compound; symmetry; functional; remark; ω_max(Γ) [cm-1]
monoclinic O8Sr3Ta2; C2/c, no. 15; ML-DFT (r2SCAN); without LO-TO splitting; 794
tetragonal AlO6RuZn; P4_2nm, no. 102; ML-DFT (r2SCAN); without LO-TO splitting; 792
orthorhombic BaCa3Ge2; Pmc2_1, no. 26; ML-DFT (r2SCAN); without LO-TO splitting; 208
orthorhombic AgCa2In; C222, no. 21; ML-DFT (r2SCAN); without LO-TO splitting; 184
rhombohedral CuLiO6V2; R3, no. 146; ML-r2SCAN+U; without LO-TO splitting; 788
C8S3Cl8O5; I4; ML-DFT (r2SCAN); without LO-TO splitting; 1565
hexagonal FeScSi; P-62m, no. 189; ML-DFT (r2SCAN); without LO-TO splitting; 379
PrBS3; Pna21; ML-r2SCAN+rVV10; without LO-TO splitting; 888